Within ML-r²SCAN, a V₃Pt/BP(110) stack is found to have an interface energy E_int of 1.48 J/m2.
Within ML-r²SCAN, tetragonal Ta₂SiP₃ (space group P4̄m2, #115) is found to have an estimated band gap E_g of 0.00 eV.
amorphous Hf50Ti40Co10 oxide was studied in ML-r2SCAN+rVV10 (remark: a learned potential made the glass), where its formation energy per atom equals -3.42 eV atom⁻¹.
amorphous Si97Al3 oxynitride with 16% N was studied in ML-r2SCAN with HSE06's shift (remark: a learned potential made the glass; this method failed a lab check), where its estimated Tauc bandgap E_g equals 6.09 eV.
BL TaReTe₄ was studied in ML-r2SCAN+rVV10 (remark: this method failed a lab check), where its ideal work of separation equals 0.347 J/m2.
melt-quenched amorphous SiBTeLaOx (Si:B:Te:La = 62:21:10:7) was studied in ML-r2SCAN+rVV10 (remark: a learned potential made the glass), where its mass density (ρ) equals 2.88 g/cm³.
the Pnma SrHfO₃(010)/I4/mmm Bi₂O₂Te(112) interface, coincidence cell 3 was studied in ML-r2SCAN+rVV10 with HSE06 band edges, where its VBO (SrHfO₃ − Bi₂O₂Te) equals -2.50 eV.
Within ML-HSE06 with spin-orbit coupling where it matters, over all directions, Mg2In6Te9Se2 (space group Pc) (carriers: electrons) is found to have a m_e* of 0.204 m_0.
Within ML-HSE, tetragonal lithium azide (space group I4/mcm, #140) is found to have an ε_∞ of 2.92.
Within ML-r²SCAN, the a-Al₂O₃–largely disordered NiW interface (remark: a learned potential made the glass) is found to have an unrelaxed W_sep of 2.66 J/m2.
Within ML-r²SCAN, monoclinic intermetallic Sc₅Zn₃ (001) (space group C2/m, #12) is found to have a γ_surf of 1.36 J/m2.
Within ML-r2SCAN with hybrid band edges, the a-Ga₂Mg₂O₅/GaN insulator-semiconductor interface (remark: a learned potential made the glass; this method failed a lab check) is found to have a conduction band offset (Ga₂Mg₂O₅ minus GaN) of 0.61 eV.